Approximate values: calculated results with some random noise added.

For Zr migration by the vacancy mechanism in TiSi2 (Fddd, C54, on Ti's site, paired with a vacancy of Ti), we find the approximate r²SCAN highest saddle-point energy for solute jumps to be 3.9 eV.
What does approximate r²SCAN give for the highest saddle-point energy for solute jumps of Vac_O-mediated F_O diffusion in monoclinic HfO2 (q=+1)? 2.2 eV.
Question: For Vac_Zr-mediated Al_Zr diffusion in tetragonal ZrO2 (q=-5) (remark: The guest and the vacancy have formal charges of one sign, so they may repel, and be kept together only by the definition; With this defect the whole of the smaller supercell can distort from the tetragonal structure, and fall in r2SCAN by 0.8 eV; The lowest form's or the saddle's largest moves, in the smaller cell and then in HSE06, add up to over 0.8 Å, so HSE06's value is less sure), what is the highest saddle-point energy for solute jumps in approximate r²SCAN? Answer: 2.0 eV.
For reference, the approximate r²SCAN highest saddle-point energy for solute jumps for Vac_Sc-mediated Zr_Sc diffusion in bixbyite Sc2O3 (q=-2) is about 3.09 eV.
For the highest saddle-point energy for solute jumps for Al migration by the vacancy mechanism in Y2O3 (Ia-3, bixbyite, on Y's site, paired with a vacancy of Y, charge -3), the approximate r²SCAN value is about 2.18 eV.
Question: For Vac_B-mediated Al_B diffusion in zinc-blende BAs (q=-3) (remark: The r2SCAN search in 216 sites also met a path whose top is at only about 3.4 eV), what is the highest saddle-point energy for solute jumps in approximate r²SCAN? Answer: 0.8 eV.
Next is Vac_Ti-mediated Pt_Ti diffusion in rock-salt TiC (remark: The search reached its limit of time before it had tried every likely hop, so a lower path is likelier than usual; In r2SCAN the search met a form with two or more host atoms on other elements' sites, 3.2 eV under the path's top; The C atoms round a vacancy of Ti can bond to each other in many ways, of which a search meets only some), where approximate r²SCAN puts the highest saddle-point energy for solute jumps at 3.07 eV.
